Estimates from a network trained on simulations for materials that may not exist (not calculations):

glassy aluminum-selenium (75 at.% Al and 25 at.% Se, 1.626 g/cc)
functional: ML-r2SCAN+rVV10
remark: a learned potential made the glass
Young's modulus: 53 GPa

Pt(001) coating on Mo5Si3(101)
functional: ML-r2SCAN+rVV10
remark: this method failed a lab check
work of separation: 5.0 J/m²